Crystal & Symmetry & Case & Method & Remark & Defect formation energy at mid-gap [eV] \\
\hline
LuBi$_3$O$_6$ & R-3, No. 148 & Cl$_\text{O}$, defect formation energy minimized over growth conditions & ML-r2SCAN with HSE06 band edges & further charges may be stable & 1.41 \\
ordered BaHg$_{0.5}$Zn$_{0.5}$Se$_2$ & I-42m, No. 121 & Zn$_\text{Hg}$, defect formation energy minimized over growth conditions & ML-r2SCAN+rVV10 with HSE06 band edges & further charges may be stable & 0.03 \\